Estimates, from a fitted model

# ML-estimated formation enthalpy [eV atom⁻¹]; ML-estimated volume per atom [Å³]
Na1 S3 U1 = -1.57 24.0
Th1.2Ni0.8AlH2.3 (I4/mcm) = -0.57 13.15
U2FeSeO9 = -2.46 14.49
Ta4 U1 = 0.00 19.72
Lu2 O13 S2 U2 = -2.84 13.71
Ba1 P3 Pu1 = -1.15 24.3
Nd4 U1 = 0.02 32.1
Al2 O12 U3 = -3.25 14.33